# Estimates from a network trained on simulations

When Cu2MnGaSe4 [I-4] is calculated with ML-r²SCAN+rVV10 (remark: without LO-TO splitting), the highest optical phonon frequency at Γ is 248 cm^-1.
When tetragonal TaTeO4 [P4mm] is calculated with ML-r²SCAN+U, the unscreened plasma frequency is 3.01 eV.